ML estimates for real and hypothetical materials:

ML-DFT (r2SCAN) gives CaPdAu<sub>2</sub> intermetallic (Immm, #71) a lowest plasmon energy of 9.3 eV.
ML-DFT (r2SCAN) predicts that Ta7Ti5Nb2Zn4Mo4 (Cmmm) has a lowest plasmon energy of 18.3 eV.
ML-DFT (r2SCAN) gives SrPtAg<sub>2</sub>In intermetallic (Imm2, #44) a lowest plasmon energy of 9.3 eV.
ML-DFT (r2SCAN) predicts that YMgPt4Si2 (Amm2) has a lowest plasmon energy of 17.8 eV.
ML-DFT (r2SCAN) predicts that Ti3Rh2Si3 (P-31m) has a lowest plasmon energy of 19.7 eV.
ML-DFT (r2SCAN) gives Nb3VMo8 (P3m1) a lowest plasmon energy of 10.8 eV.
ML-DFT (r2SCAN) gives Cu<sub>4</sub>Ir<sub>4</sub>Sc<sub>5</sub>Sm<sub>5</sub>Zn<sub>2</sub> (P4/mmm, #123) a lowest plasmon energy of 12.9 eV.
ML-DFT (r2SCAN) predicts that Ag<sub>9</sub>Ca<sub>19</sub>Ce<sub>2</sub>La<sub>2</sub>Si<sub>15</sub> (P4/mbm, #127) has a lowest plasmon energy of 12.3 eV.
ML-r2SCAN+rVV10 gives YCO7 (P6/mmm) a lowest plasmon energy of 1.2 eV.
ML-DFT (r2SCAN) gives La<sub>2</sub>Pd<sub>4</sub>InSi<sub>3</sub> (lanthanum palladium indium silicide) (P-4m2, #115) a lowest plasmon energy of 13.5 eV.
ML-DFT (r2SCAN) predicts that AgAuCa<sub>2</sub>In<sub>3</sub>Mg<sub>3</sub> (P-3m1, #164) has a lowest plasmon energy of 10.8 eV.
ML-DFT (r2SCAN) gives Mg<sub>2</sub>AlCo<sub>3</sub>Te (magnesium aluminum cobalt telluride) (Cmc2<sub>1</sub>, #36) a lowest plasmon energy of 16.8 eV.
ML-DFT (r2SCAN) gives YNbZr<sub>2</sub> intermetallic (Fm-3m, #225) a lowest plasmon energy of 10.9 eV.
ML-DFT (r2SCAN) predicts that As<sub>4</sub>BaPt<sub>4</sub>Yb (Cm, #8) has a lowest plasmon energy of 14.3 eV.
ML-DFT (r2SCAN) gives CaHfCu<sub>6</sub>Pd<sub>2</sub> intermetallic (Cmmm, #65) a lowest plasmon energy of 10.4 eV.
ML-DFT (r2SCAN) gives Y2PtSb3 (Fmmm) a lowest plasmon energy of 14.9 eV.
ML-DFT (r2SCAN) predicts that Y3PdIn (C2/m) has a lowest plasmon energy of 12.2 eV.
ML-DFT (r2SCAN) predicts that Cr<sub>6</sub>TiGe (chromium titanium germanide) (Pm-3, #200) has a lowest plasmon energy of 19.3 eV.
ML-DFT (r2SCAN) predicts that Zr<sub>6</sub>InSn intermetallic (Amm2, #38) has a lowest plasmon energy of 15.8 eV.
ML-DFT (r2SCAN) gives LuAg2OsPd3 (Pmmn) a lowest plasmon energy of 10.2 eV.
ML-DFT (r2SCAN) predicts that Nb6C2O (P42/mnm) has a lowest plasmon energy of 20.3 eV.
ML-DFT (r2SCAN) predicts that BaMg<sub>2</sub>Ag<sub>3</sub> intermetallic (P6/mmm, #191) has a lowest plasmon energy of 7.2 eV.
ML-DFT (r2SCAN) gives In<sub>4</sub>LaRh<sub>2</sub>Sc<sub>3</sub>Si<sub>2</sub> (F-43m, #216) a lowest plasmon energy of 13.5 eV.
ML-DFT (r2SCAN) predicts that Zn<sub>2</sub>AuGa<sub>2</sub> intermetallic (P4/mbm, #127) has a lowest plasmon energy of 12.7 eV.
ML-DFT (r2SCAN) predicts that Ga<sub>4</sub>TiIr<sub>5</sub> intermetallic (P4/mmm, #123) has a lowest plasmon energy of 20.6 eV.
ML-DFT (r2SCAN) predicts that Y<sub>2</sub>CoCuC (yttrium cobalt copper carbide) (P4/mmm, #123) has a lowest plasmon energy of 13.3 eV.
ML-DFT (r2SCAN) gives Ac4N7 (P-1) a lowest plasmon energy of 2.4 eV.
ML-DFT (r2SCAN) predicts that Sc2ZnGa2Au2 (I4/mmm) has a lowest plasmon energy of 13.2 eV.
ML-DFT (r2SCAN) gives Rh2PtInLa (P4/mmm) a lowest plasmon energy of 11.9 eV.
ML-DFT (r2SCAN) gives Co<sub>2</sub>GeIn<sub>22</sub>RhY<sub>2</sub> (P31m, #157) a lowest plasmon energy of 12.1 eV.
ML-DFT (r2SCAN) predicts that SrGa2Al2 (I4/mmm) has a lowest plasmon energy of 13.1 eV.
ML-r2SCAN+rVV10 gives NbNi<sub>2</sub>As<sub>3</sub> (niobium nickel arsenide) (Pmc2<sub>1</sub>, #26) a lowest plasmon energy of 20.4 eV.